1. BaB4O7 in Pmn21: ML-HSE formation energy -2.69 eV per atom
2. rhombohedral Cr3NiHf4 in R3, no. 146: ML-r²SCAN formation energy -0.02 eV per atom
3. monoclinic calcium metavanadate in C2/c, no. 15: ML-r²SCAN+U formation energy -2.69 eV per atom
4. monoclinic Ca2ScV4FeO16 in P2_1/c, no. 14: ML-r²SCAN+U formation energy -2.56 eV per atom
5. rhombohedral Ni4Zn2Ge5 in R-3m, no. 166: ML-GGA-PBEsol formation energy -0.22 eV per atom
6. monoclinic C14H21NO3 in P2_1, no. 4: ML-r²SCAN formation energy -0.24 eV per atom
7. triclinic CoPdSr in P1, no. 1: ML-r²SCAN formation energy -0.21 eV per atom
8. tetragonal Sc3Ti4AlS4O10 in I4/mmm, no. 139: ML-r²SCAN formation energy -2.99 eV per atom
9. Mg6Bi3Sb in R-3: ML-r²SCAN formation energy -0.36 eV per atom
10. Y2Zr2Fe2Ni in R3m: ML-r²SCAN formation energy -0.06 eV per atom
11. Be3MnTe4 in Pmn21: ML-r²SCAN formation energy -0.47 eV per atom
12. Eu3Dy2Si3 in P4/mbm: ML-r²SCAN formation energy -0.64 eV per atom
13. TiV6Al in Amm2: ML-r²SCAN formation energy -0.09 eV per atom
14. tetragonal Ni12Al11Si in P4/mmm, no. 123: ML-r²SCAN formation energy -0.64 eV per atom
15. Bi2O(SeO4) in P-421c: ML-r²SCAN formation energy -1.18 eV per atom
16. orthorhombic Ag3Pt2 in Immm, no. 71: ML-r²SCAN formation energy -0.03 eV per atom
17. monoclinic Ca2YCu5S6 in C2/m, no. 12: ML-r²SCAN formation energy -1.25 eV per atom
18. hexagonal Sr2PdSn3 in P6_3/mmc, no. 194: ML-r²SCAN formation energy -0.73 eV per atom
19. orthorhombic Tb5As10Pd3Rh5Au2 in Immm, no. 71: ML-r²SCAN formation energy -0.94 eV per atom
20. monoclinic La4Y2Pd3O18 in P2/c, no. 13: ML-r²SCAN formation energy -2.27 eV per atom
21. trigonal GeLa4Te7 in P-3m1, no. 164: ML-vdW-DF3-opt2 formation energy -1.28 eV per atom
22. NaCaSi3N5 in P21: ML-r²SCAN formation energy -1.27 eV per atom
23. Ce2Ti2O5S2 in I4/mmm: ML-r²SCAN formation energy -3.19 eV per atom
24. tetragonal PrB2O4Cl in P4/n, no. 85: ML-r²SCAN+rVV10 formation energy -2.95 eV per atom